Surrogate-model predictions

4H-SiC (P63mc), germanium substituting for silicon paired with an In_Si substitution | ML-predicted HSE06 | Fermi-level-dependent binding energy at the valence band's top: -0.07 eV
wurtzite GaN (P63mc), Cd substituting for Ga directly beside a single Ag atom replacing Ga | ML-predicted HSE06 | pair binding energy (Ag_Ga(-2) + Cd_Ga(-1) → Ag_Ga–Cd_Ga(-3)): -0.92 eV
monoclinic HfO2, K_i-N_i complex | ML-predicted HSE06 (remark: shallow levels aren't counted) | transition level below conduction band (+4/+3): 4.83 eV
α-Al2O3, nearest-neighbor pair of a lutetium atom occupying an aluminum site and carbon substituting for oxygen | surrogate HSE06 (remark: shallow levels aren't counted) | distance of the +4/+3 level below the conduction band: 6.4 eV